At the ML-DFT-r2SCAN level, Pt2Ag6Au (space group C2/m) shows a solar absorptance αs (opaque) of 31 %.

According to ML-DFT-r2SCAN, TaZnAl (space group Imma) has a solar absorptance αs (opaque) of 45 %.

At the ML-DFT-r2SCAN level, YAg3Al2 (space group P6/mmm) shows a solar absorptance αs (opaque) of 38 %.

At the ML-DFT-r2SCAN level, Sr3Be4In20Ga2Au2 (space group R3m) shows a solar absorptance αs (opaque) of 22 %.

At the ML-DFT-r2SCAN level, Co3Si4Sn3B6C (space group Im-3m) shows a solar absorptance αs (opaque) of 45 %.

According to ML-DFT-r2SCAN, Sc2GaC2 (space group R-3m) has a solar absorptance αs (opaque) of 55 %.

According to ML-DFT-r2SCAN, FePt9Ge2 (space group P4/mmm) has a solar absorptance αs (opaque) of 39 %.

At the ML-DFT-r2SCAN level, MnZr3Ni8 (space group R3m) shows a solar absorptance αs (opaque) of 36 %.